| formula | theory | remark | n-type Schottky barrier [eV] |
|---|---|---|---|
| film of Mg on BAs(110) | ML-r2SCAN with HSE06 band edges | this method failed a lab check | 1.52 |